Pt2WIr5 (No. 139) by ML-r2SCAN -> transverse sound velocity 2.8 km/s